crystal	symmetry	case	functional	remark	result
Cu(111) on TiO2(110) (rutile structure)	-	-	ML-r2SCAN+rVV10	this method failed a lab check	work of separation 1.15 J/m²
Y4ON	P21/m	neutral O vacancy, O-rich	ML-DFT-r2SCAN	-	formation energy 6.51 eV
ZnBe8Cu3	No. 160	-	ML-DFT-r2SCAN	-	bulk modulus 143 GPa
α-CaF2(111) with a cubic SnTe(100) overlayer	-	-	ML-r2SCAN+rVV10	this method failed a lab check	work of separation 0.28 J/m²